## Nb2V3B30Rh10 (No. 162)
ML-r2SCAN meta-GGA results
ω_p,max: 3.63 eV

## ScRh3Zn9 (No. 6)
ML-r2SCAN meta-GGA results
ω_p,max: 4.63 eV

## TiAg9Sn2 (No. 123)
ML-r2SCAN meta-GGA results
ω_p,max: 4.35 eV

## In10FeNi (No. 115)
ML-r2SCAN meta-GGA results
ω_p,max: 4.66 eV